Estimated by a model fitted to DFT

Within ML-HSE, the Mo-Y pair (Mo$_{\mathrm{Al}}$–Y$_{\mathrm{Al}}$) in corundum (aluminum(III) oxide) (remark: shallow levels aren't counted) is found to have a (3+/2+) charge transition level above the VBM of 1.67 eV.
Within ML-HSE, Cu on Hf's site next to P on Si's site in HfSiO4 (I41/amd) (remark: shallow levels aren't counted) is found to have a (-/2-) charge transition level above the VBM of 3.05 eV.
Ca on Zr's site next to Hf on Zr's site in monoclinic ZrO2 (P21/c) was studied in estimated HSE (remark: shallow levels aren't counted), where its (0/2-) charge transition level above the VBM equals 1.26 eV.
Within ML-HSE, the F-Na pair (F$_{\mathrm{O}}$–Na$_{\mathrm{Si}}$) in sinoite (disilicon dinitride oxide) (remark: shallow levels aren't counted) is found to have a (0/-) charge transition level above the VBM of 1.76 eV.
The Cu-Cr pair (Cu$_{\mathrm{La}}$–Cr$_{\mathrm{i}}$) in hexagonal lanthanum sesquioxide was studied in ML-HSE (remark: shallow levels aren't counted), where its (+/0) charge transition level above the VBM equals 2.3 eV.
The C-In pair (C$_{\mathrm{Zr}}$–In$_{\mathrm{Hf}}$) in hafnium zirconate (Pc, #7) (ordered alloy phase) was studied in ML-HSE (remark: shallow levels aren't counted), where its (-/3-) charge transition level above the VBM equals 4.47 eV.
Within ML-HSE, an oxygen divacancy (V$_{\mathrm{O}}$–V$_{\mathrm{O}}$) in magnesium monoxide (remark: shallow levels aren't counted) is found to have a (+/0) charge transition level above the VBM of 3.91 eV.
The Nb-O pair (Nb$_{\mathrm{Sc}}$–O$_{\mathrm{i}}$) in cubic scandium sesquioxide (Ia-3, #206) was studied in estimated HSE (remark: shallow levels aren't counted), where its (-/2-) charge transition level above the VBM equals 4.84 eV.
Within ML-estimated HSE, the C-Nb pair (C$_{\mathrm{Hf}}$–Nb$_{\mathrm{Hf}}$) in monoclinic hafnium(IV) oxide (remark: shallow levels aren't counted) is found to have a (2-/3-) charge transition level above the VBM of 4.63 eV.
The vacancy-K pair (V$_{\mathrm{Cd}}$–K$_{\mathrm{i}}$) in cadmium(II) telluride was studied in estimated HSE (remark: shallow levels aren't counted), where its (+/-) charge transition level above the VBM equals 0.27 eV.
Within estimated HSE, the vacancy-Co pair (V$_{\mathrm{As}}$–Co$_{\mathrm{i}}$) in aluminium arsenide (remark: shallow levels aren't counted) is found to have a (0/-) charge transition level above the VBM of 1.88 eV.
The La-Ti pair (La$_{\mathrm{Si}}$–Ti$_{\mathrm{Si}}$) in beta-trisilicon tetranitride (P6$_{3}$/m, #176) was studied in surrogate HSE (remark: shallow levels aren't counted), where its (0/-) charge transition level above the VBM equals 1.3 eV.
Within ML-predicted HSE, the Fe-Mn pair (Fe$_{\mathrm{Si}}$–Mn$_{\mathrm{i}}$) in zirconium(IV) silicate (I4$_{1}$/amd, #141) (remark: shallow levels aren't counted) is found to have a (2+/+) charge transition level above the VBM of 2.06 eV.
The Ga-Te pair (Ga$_{\mathrm{Al}}$–Te$_{\mathrm{N}}$) in aluminium nitride was studied in ML-predicted HSE (remark: shallow levels aren't counted), where its (0/-) charge transition level above the VBM equals 5.33 eV.
The Ca-Zn pair (Ca$_{\mathrm{In}}$–Zn$_{\mathrm{Ga}}$) in indium gallium zinc oxide (P2/m, #10) (ordered alloy phase) was studied in estimated HSE (remark: shallow levels aren't counted), where its (0/-) charge transition level above the VBM equals 0.53 eV.
Be on W's site next to N on S's site in 2H-WS2 (P63/mmc) was studied in surrogate HSE (remark: shallow levels aren't counted), where its (-/2-) charge transition level above the VBM equals 0.73 eV.
The As-I pair (As$_{\mathrm{Si}}$–I$_{\mathrm{O}}$) in α-quartz silicon(IV) oxide (P3$_{2}$21, #154) was studied in ML-predicted HSE (remark: shallow levels aren't counted), where its (2+/+) charge transition level above the VBM equals 2.58 eV.
The Hf-S pair (Hf$_{\mathrm{La}}$–S$_{\mathrm{O}}$) in rhombohedral perovskite lanthanum aluminium oxide was studied in surrogate HSE (remark: shallow levels aren't counted), where its (+/0) charge transition level above the VBM equals 4.82 eV.
The In-Mo pair (In$_{\mathrm{Ga}}$–Mo$_{\mathrm{Ga}}$) in gallium monoarsenide was studied in ML-HSE (remark: shallow levels aren't counted), where its (2+/+) charge transition level above the VBM equals 0.2 eV.
The Ti-vacancy pair (Ti$_{\mathrm{Sn}}$–V$_{\mathrm{O}}$) in romarchite (tin(II) oxide) was studied in surrogate HSE (remark: shallow levels aren't counted), where its (2+/0) charge transition level above the VBM equals 0.33 eV.
The Ba-Ca pair (Ba$_{\mathrm{B}}$–Ca$_{\mathrm{B}}$) in boron nitride (F-43m, #216) was studied in ML-HSE (remark: shallow levels aren't counted), where its (-/2-) charge transition level above the VBM equals 3.29 eV.
The Mn-Zn pair (Mn$_{\mathrm{Ga}}$–Zn$_{\mathrm{Ga}}$) in gallium mononitride was studied in ML-predicted HSE (remark: shallow levels aren't counted), where its (0/-) charge transition level above the VBM equals 1.33 eV.
Within ML-estimated HSE, the complex formed by a substitutional As impurity and interstitial vanadium in elemental silicon (remark: shallow levels aren't counted) is found to have a (2+/+) charge transition level above the VBM of 0.54 eV.
Within ML-HSE, the Na-Co pair (Na$_{\mathrm{In}}$–Co$_{\mathrm{i}}$) in indium monophosphide (remark: shallow levels aren't counted) is found to have a (0/-) charge transition level above the VBM of 0.77 eV.
Within surrogate HSE, I on O's site next to Sc on Ga's site in beta-Ga2O3 (C2/m) (remark: shallow levels aren't counted) is found to have a (3+/2+) charge transition level above the VBM of 0.58 eV.
Within estimated HSE, a carbon-for-oxygen substitution complexed with a boron-for-zinc substitution in wurtzite zinc oxide (remark: shallow levels aren't counted) is found to have a (5+/3+) charge transition level above the VBM of 0.3 eV.
The Ca-Ta pair (Ca$_{\mathrm{Sn}}$–Ta$_{\mathrm{Sn}}$) in rutile tin(IV) oxide (P4$_{2}$/mnm, #136) was studied in ML-estimated HSE (remark: shallow levels aren't counted), where its (0/-) charge transition level above the VBM equals 0.85 eV.
The N-Na pair (N$_{\mathrm{O}}$–Na$_{\mathrm{Sr}}$) in tetragonal strontium titanium trioxide was studied in surrogate HSE (remark: shallow levels aren't counted), where its (4+/3+) charge transition level above the VBM equals 1.14 eV.
The Zn-Fe pair (Zn$_{\mathrm{Ge}}$–Fe$_{\mathrm{i}}$) in germanium was studied in ML-HSE (remark: shallow levels aren't counted), where its (0/-) charge transition level above the VBM equals 0.21 eV.
Within estimated HSE, Cd on C's site next to Pd on C's site in 3C-SiC (F-43m) (remark: shallow levels aren't counted) is found to have a (2+/+) charge transition level above the VBM of 0.44 eV.
The Sn-Ti pair (Sn$_{\mathrm{Mo}}$–Ti$_{\mathrm{Mo}}$) in 2H-moly disulfide was studied in estimated HSE (remark: shallow levels aren't counted), where its (-/2-) charge transition level above the VBM equals 0.48 eV.
Within ML-estimated HSE, Lu on Ca's site next to a vacancy of Ca in CaF2 (Fm-3m) (remark: shallow levels aren't counted) is found to have a (0/-) charge transition level above the VBM of 1.53 eV.